Read every value below as a machine-learned estimate of what the stated method would give, not as a calculation or measurement. Some random noise has been added.

Method: estimated HSE; property: E_bind (neutral pair from neutral constituents, energy released on pairing); structure: a vanadium interstitial defect neighboring substitutional In in elemental silicon-I; value: 1.7 eV.
Estimated r²SCAN solute segregation energy (energy with the dopant at its preferred interface site less that with it in the semiconductor) for interstitial Nb at the interface of Si(001) with an overlayer of Al0.6Ti0.4O1.7 (remark: an idealized interface; a learned potential made the glass): about -0.26 eV.
Here the relaxed adhesion energy (work per area to split the interface, minimized over which surface keeps the impurity) for TiN(001) bonded to baddeleyite-type ZrO2(-111) with O at a coverage of 1/2 ML in between (remark: this method failed a lab check: a work of adhesion's change between two substrates) is given by estimated r²SCAN+rVV10 as 0.4 J/m^2.
At the estimated HSE level, the E_b for neutral pair from neutral constituents (positive if bound) for Te on O's site next to interstitial Mn in hexagonal La2O3 (P-3m1) is -0.3 eV.
Checked the estimated r²SCAN segregation energy (energy change on moving the dopant from inside the semiconductor to its most stable interface site) for one In atom in place of a host Si atom at the Sc/Si(001) interface (remark: an idealized interface) and got about -1.55 eV.
If you need the interstitial trapping energy for H at an interstitial site attached to a complex of one vacancy and one Bi on adjoining lattice sites in elemental silicon-I (remark: all defects neutral), estimated HSE gives about 2.4 eV.
